Surrogate-model predictions

Within ML-estimated r2SCAN+rVV10, the interface between Ir(111) and SrVO3(110) (remark: this method has passed no lab check, and failed one on pairs that react) is found to have a work of separation of 1.33 J/m².
Within ML-estimated r2SCAN+rVV10, Imma BaAg2(011) with a P4/mmm CoPt(100) overlayer is found to have a work of separation of 2.25 J/m².